A fitted model's guesses for materials that may not exist (not simulated directly)

compound	space group	theory	dip position in the reflection spectrum [nm]
NbPdTaTi	#65	ML-DFT-r2SCAN	409
CaSc₆Te₂	#189	ML-DFT-r2SCAN	437
Ba₂Ge₃N₄Pd	#156	ML-DFT-r2SCAN	519
BaPd	#63	ML-DFT-r2SCAN	503
As₄Ge₃In₄	#71	ML-DFT-r2SCAN	556
Ca₃IrMn₂O₉	#164	ML-r2SCAN+U	526
In₄PdPtSr₂	#38	ML-DFT-r2SCAN	588
La₈OP₃Se₄	#166	ML-r2SCAN+rVV10	675
Ga₂HfSi	#164	ML-DFT-r2SCAN	507
Ba2Ag4Si3Ge	P-4m2	ML-DFT-r2SCAN	476
MgNi4O6	Cmcm	ML-DFT-r2SCAN	505
HfMnZn₄	#216	ML-DFT-r2SCAN	452